Estimates for ideal, clean interfaces

estimated r²SCAN+rVV10 run on Pm-3m LaPb3(100) on top of Pm-3m Sc3InN(110) finished: work of separation = 1.6 J/m²
estimated r²SCAN+rVV10 run on I4/mmm titanium trialuminide (101) on top of C2/m niobium diantimonide (20-1) finished: work of separation = 2.4 J/m²
estimated r²SCAN+rVV10 run on Cmcm indium vanadate (010) on top of R-3m KLaO2(0001) finished: work of separation = 0.7 J/m²
estimated r²SCAN+rVV10 run on Fm-3m tantalum nitride (100) on top of Cc gallium(III) sulfide (010) (remark: this method failed a lab check: work of separation) finished: work of separation = 1.1 J/m²
estimated r²SCAN+rVV10 run on Im-3m Nb(110) on Fm-3m TiC(100) finished: work of separation = 3.9 J/m²
estimated r²SCAN+rVV10 run on Pnma Ru2Si(100) on Fm-3m Ag(110) finished: work of separation = 3 J/m²
estimated r²SCAN+rVV10 run on Cmce gallium(001) on top of Fm-3m barium sulfide (100) (remark: this method failed a lab check: work of separation) finished: work of separation = 0.6 J/m²
estimated r²SCAN+rVV10 run on I4/mcm pentatantalum trisilicide (110) on top of Pm-3m TbZn(110) finished: work of separation = 3.3 J/m²
estimated r²SCAN+rVV10 run on P4/mcc NbTe4(100) on I4/mcm Ta2B(101) finished: work of separation = 2.3 J/m²
estimated r²SCAN+rVV10 run on P6_3/mmc AuSn(10-10) on top of Pnma BaCu2Se2(100) (remark: this method failed a lab check: work of separation) finished: work of separation = 1.3 J/m²
estimated r²SCAN+rVV10 run on Fm-3m calcium selenide (100) on top of R-3c tellurium trioxide (10-11) finished: work of separation = 1.5 J/m²
estimated r²SCAN+rVV10 run on Fd-3m NdMg2(110) on top of Pm-3n Mo3Ga(110) finished: work of separation = 3.3 J/m²
estimated r²SCAN+rVV10 run on Pm-3m HfRu(100) on top of Pnma nickel monosilicide (011) finished: work of separation = 4.6 J/m²
estimated r²SCAN+rVV10 run on F-43m GaSb(110) on Pnma GaO2H(100) finished: work of separation = 0.5 J/m²
estimated r²SCAN+rVV10 run on Pm-3m barium zirconate (100) on top of I-4 zinc indium selenide (001) finished: work of separation = 1.2 J/m²
estimated r²SCAN+rVV10 run on P4/mbm Hf3Ge2(100) on Pbca HfO2(001) (remark: this method failed a lab check: work of separation) finished: work of separation = 2.4 J/m²
estimated r²SCAN+rVV10 run on F-43m titanium cobalt antimonide (110) on top of Fd-3m cobalt chromite (110) finished: work of separation = 2.7 J/m²
estimated r²SCAN+rVV10 run on P6/mmm hafnium diboride (10-11) on top of Fd-3m PrMg2(100) finished: work of separation = 2.7 J/m²
estimated r²SCAN+rVV10 run on Im-3m molybdenum(111) on top of Ibam Ti6Ge5(011) finished: work of separation = 4.1 J/m²
estimated r²SCAN+rVV10 run on B-terminated scandium diboride (11−21) (aluminium diboride structure)–AgMg(110) interface (remark: this method has passed no lab check, and failed one on pairs that react) finished: work of separation = 2.5 J/m²
estimated r²SCAN+rVV10 run on Pm-3m TbMg(100) on top of Fm-3m vanadium nitride (100) finished: work of separation = 2.7 J/m²
estimated r²SCAN+rVV10 run on Fm-3m neodymium antimonide (100) on top of Aea2 Si2CN4(100) (remark: this method failed a lab check: work of separation) finished: work of separation = 1.2 J/m²
estimated r²SCAN+rVV10 run on P4/mmm FePt(101) on P63/mmc WB2(0001) finished: work of separation = 4.9 J/m²
estimated r²SCAN+rVV10 run on Im-3m K(111) on Fm-3m Au(111) finished: work of separation = 1.4 J/m²
estimated r²SCAN+rVV10 run on P4/nmm SrTiN2(001) on top of F-43m SiGe(110) finished: work of separation = 0.8 J/m²
estimated r²SCAN+rVV10 run on tungsten disilicide (110) (molybdenum disilicide structure)–ruthenium(0001) interface (remark: this method has passed no lab check, and failed one on pairs that react) finished: work of separation = 5 J/m²
estimated r²SCAN+rVV10 run on I4/mmm In(110) on P43212 ZnP2(001) (remark: this method failed a lab check: work of separation) finished: work of separation = 0.7 J/m²
estimated r²SCAN+rVV10 run on P6_3/mmc hafnium(10-10) on top of P6_3/mmc Mo2GaC(0001) finished: work of separation = 4.9 J/m²
estimated r²SCAN+rVV10 run on R-3m antimony(0001) on top of Pnma chrome carbide (100) finished: work of separation = 2 J/m²
estimated r²SCAN+rVV10 run on P6_3/mmc hafnium(10-10) on top of P-31m strontium metaantimonate (10-11) (remark: this method failed a lab check: work of separation) finished: work of separation = 4.2 J/m²
estimated r²SCAN+rVV10 run on Pm-3m LaPd3(111) on top of I4/mcm Ta5Ge3(110) finished: work of separation = 3.1 J/m²